According to ML-r²SCAN+rVV10, single-layer MoSSe (Se side down) on a NbSe2 electrode has a work of adhesion W_adh for rigid separation of 0.32 J/m².

According to ML-r²SCAN+U, orthorhombic CoFeSi2O6 in Cmcm has an effective mass of holes of 26.7 m₀.

According to ML-r2SCAN meta-GGA, (SiO2)0.677(TiO2)0.265(Y2O3)0.058 glass (remark: a learned potential made the glass) has an estimated bandgap energy with band tails included of 3.38 eV.

According to ML-r2SCAN meta-GGA, orthorhombic Sc14Zn2NCl25 in Pna21 has a shear modulus G of 18.8 GPa.

According to ML-r2SCAN meta-GGA, Sr10Sn2PtPb6Au6 in Amm2 has a Drude plasma frequency of 2.77 eV.

At the ML-r²SCAN with HSE06 band edges level, bismuth incorporated on the zinc sublattice (Bi_Zn) in tetragonal BaLa2ZnS5 in I4/mcm (in the growth that favours it most) (remark: further charges may be stable) shows a formation energy ΔEf with the Fermi level at the center of the bandgap of 0.89 eV.

According to ML-r2SCAN meta-GGA, SiAs2O7 in P-1 (remark: without LO-TO splitting) has a maximum zone-center phonon frequency (no LO-TO splitting) of 1043 cm^-1.

According to ML-r2SCAN meta-GGA, SnV4Se8 in I-4m2 has a shear modulus G of 31.2 GPa.